Surrogate-model predictions

YbIn(110)/YbHg(100) stack
functional: ML-estimated r2SCAN+rVV10
work per unit area to separate the interface into two free surfaces: 1.92 J/m^2

TiSi(001)/GdVO4(100) stack
functional: ML-estimated r2SCAN+rVV10
remark: this method failed a lab check: work of separation
work per unit area to separate the interface into two free surfaces: 1.41 J/m^2

R-3m CuGaO2(01-12) on I41/amd TiO2(101)
functional: ML-estimated r2SCAN+rVV10
work per unit area to separate the interface into two free surfaces: 0.63 J/m^2

Pnma BaI2(001) on Fm-3m ZrO2(110)
functional: ML-estimated r2SCAN+rVV10
work per unit area to separate the interface into two free surfaces: 0.61 J/m^2

Ba2Nb5O9(001)/AgIn5Se8(001) stack
functional: ML-estimated r2SCAN+rVV10
remark: this method failed a lab check: work of separation
work per unit area to separate the interface into two free surfaces: 1.04 J/m^2

Mo2N(100)/PrOCl(001) stack
functional: ML-estimated r2SCAN+rVV10
remark: this method failed a lab check: work of separation
work per unit area to separate the interface into two free surfaces: 0.69 J/m^2

CuAl(11-2)/RbI(100) stack
functional: ML-estimated r2SCAN+rVV10
remark: this method failed a lab check: work of separation
work per unit area to separate the interface into two free surfaces: 0.43 J/m^2

Y3Ge5(001)/RuAl(100) stack
functional: ML-estimated r2SCAN+rVV10
work per unit area to separate the interface into two free surfaces: 5.53 J/m^2

Rh(100)/Sr2Nb5O9(001) stack
functional: ML-estimated r2SCAN+rVV10
work per unit area to separate the interface into two free surfaces: 2.35 J/m^2

SrHBr(001)/Na3OCl(100) stack
functional: ML-estimated r2SCAN+rVV10
work per unit area to separate the interface into two free surfaces: 0.22 J/m^2

Pd(111)/cubic ZnS(110) stack
functional: ML-estimated r2SCAN+rVV10
remark: this method failed a lab check: work of separation
work per unit area to separate the interface into two free surfaces: 1.5 J/m^2

V3Sn(100)/Mo3Ga(100) stack
functional: ML-estimated r2SCAN+rVV10
work per unit area to separate the interface into two free surfaces: 5.31 J/m^2

Fm-3m Ca(100) on Pm-3m RbAu(110)
functional: ML-estimated r2SCAN+rVV10
remark: this method failed a lab check: work of separation
work per unit area to separate the interface into two free surfaces: 1.1 J/m^2

Ba3SnO(100)/CuAl(10-1) stack
functional: ML-estimated r2SCAN+rVV10
work per unit area to separate the interface into two free surfaces: 1.73 J/m^2

I41/amd WB(112) on Pa-3 ZnSe2(100)
functional: ML-estimated r2SCAN+rVV10
remark: this method failed a lab check: work of separation
work per unit area to separate the interface into two free surfaces: 2.1 J/m^2

NdSb(100)/V(100) stack
functional: ML-estimated r2SCAN+rVV10
work per unit area to separate the interface into two free surfaces: 2.22 J/m^2